Surrogate-model predictions

| crystal | space group | system | theory | result |
|---|---|---|---|---|
| baddeleyite-type HfO2 | - | Sn-on-Hf substitution next to N at an interstitial site | ML-predicted HSE06 | fixed-charge binding energy for Sn_Hf(0) + N_i(+3) → Sn_Hf–N_i(+3) 0.56 eV |
| B4 ZnO | - | vacancy on the oxygen site beside silver at a zinc site | ML-predicted HSE06 | binding energy for E_F pinned at mid-gap 1.71 eV |
| sinoite (Si2N2O) | - | nearest-neighbour configuration of Mo at a site normally held by Si and B occupying one Si site | ML-HSE06 | E_B (neutral) 2.45 eV |
| α-Al2O3 | - | first-neighbour pair formed by the S-on-O substitution and C on the O sublattice | ML-HSE06 | binding energy (positive if they attract) (C_O(+1) + S_O(0) → C_O–S_O(+1)) 1.62 eV |
| 4H-SiC | - | nearest-neighbor pair of a Ni interstitial and substitutional Ru on the Si sublattice | surrogate HSE06 | binding energy (positive if they attract) (Ru_Si(+1) + Ni_i(0) → Ru_Si–Ni_i(+1)) 0.71 eV |
| wurtzite AlN | P63mc | Sn in place of one Al atom beside a Ga atom occupying an Al site | surrogate HSE06 | binding energy (positive if they attract) (Ga_Al(0) + Sn_Al(+1) → Ga_Al–Sn_Al(+1)) 0 eV |
| diamond cubic Si | Fd-3m | N_i interstitial beside a V_Si vacancy | ML-estimated HSE06 | energy lowering upon pairing, v_Si(0) + N_i(+1) → v_Si–N_i(+1) 2.62 eV |
| zinc-blende GaP | - | Fe-on-Ga substitution and the Mg-on-Ga substitution on neighbouring sites | ML-estimated HSE06 | defect-pair binding energy for Fe_Ga(-1) + Mg_Ga(-1) → Fe_Ga–Mg_Ga(-2) -0.32 eV |
| tetragonal SrTiO3 | I4/mcm | Ba on the Ti site paired with Y on the Ti site | surrogate HSE06 | binding energy (positive if they attract) (between neutral defects) 0.19 eV |
| α-GaN | - | 1NN complex of Cl on the N sublattice with Mg at a site normally held by Ga | surrogate HSE06 | equilibrium binding energy at the valence band's top 1.24 eV |
| β-Ga2O3 | - | Fe interstitial and Sn occupying one Ga site side by side | ML-HSE06 | E_B (neutral) 0.01 eV |
| zircon-type HfSiO4 | - | La_Si substitution next to a N interstitial | surrogate HSE06 | binding energy for La_Si(-1) + N_i(-1) → La_Si–N_i(-2) 0.08 eV |